Learned estimates of DFT results for real and hypothetical materials:

With ML-r2SCAN+rVV10, we obtain for Fm-3m Mg2Si(111) on a R-3m B6P(10-11) substrate (remark: this method failed a lab check) a work of separation of 1.73 J/m².